# Neural-network predictions for materials that may not exist (not first-principles results)

Within ML-r2SCAN, Ba2Hf4TiRh [R3m] is found to have a predicted band gap of 0.00 eV.

AgSc2O2(AsO4) [P-4] was studied in ML-r²SCAN+rVV10, where its predicted band gap equals 2.45 eV.

Fe3RhGe3 [C2/m] was studied in ML-r2SCAN, where its predicted band gap equals 0.00 eV.

Within ML-r²SCAN+rVV10, Rb2AgPa2S6 [C2/m] is found to have a predicted band gap of 0.00 eV.

Within ML-r2SCAN, Al2SeSI2 [C2] is found to have a predicted band gap of 3.11 eV.

Within ML-r2SCAN, Sc4SMg3 [Im-3m] is found to have a predicted band gap of 0.00 eV.

Within ML-r2SCAN, BaMoRuP2 [R3m] is found to have a predicted band gap of 0.00 eV.

Within ML-r2SCAN, Al3PtIn2 [Cmmm] is found to have a predicted band gap of 0.00 eV.

Within ML-r2SCAN, Y6AgSe5 [C2/m] is found to have a predicted band gap of 0.00 eV.

Within ML-r2SCAN, Mg4Pt15Sb [P4/mmm] is found to have a predicted band gap of 0.00 eV.

Sr4Cu4SbAs3H4S20 [C2/m] was studied in ML-r²SCAN+U, where its predicted band gap equals 1.33 eV.

Ti3SiC [Cmcm] was studied in ML-r2SCAN, where its predicted band gap equals 0.00 eV.

CaV2CuO5 [P-1] was studied in ML-r²SCAN+U, where its predicted band gap equals 0.40 eV.

AsN5Se3F2 [R3m] was studied in ML-TASK, where its predicted band gap equals 2.40 eV.

Within ML-r²SCAN+rVV10, C5H9N2O8Sm [C2221] (remark: 4f levels left out) is found to have a predicted band gap of 5.18 eV.

Within ML-r2SCAN, LaNi2Ga3 [Cmcm] is found to have a predicted band gap of 0.00 eV.

Pt3AgB [C2/m] was studied in ML-r2SCAN, where its predicted band gap equals 0.00 eV.

Within ML-r²SCAN+rVV10, CH6Br3MnP [P1] is found to have a predicted band gap of 3.27 eV.

Within ML-TASK, H3PdO2 [Ibam] is found to have a predicted band gap of 1.23 eV.

Ge2SbRu4O14 [C2/c] was studied in ML-r²SCAN+U+rVV10, where its predicted band gap equals 0.00 eV.

Hf2LiSb3 [P-4m2] was studied in ML-r²SCAN+rVV10, where its predicted band gap equals 0.00 eV.

Within ML-r²SCAN+rVV10, Mg3ZnIn3Ag4BSe12 [P-1] is found to have a predicted band gap of 1.13 eV.

TiZn2CoSi8Ni5Pd3 [P-3m1] was studied in ML-r2SCAN, where its predicted band gap equals 0.00 eV.

Within ML-r2SCAN, La2InGaO6 [P21] is found to have a predicted band gap of 3.70 eV.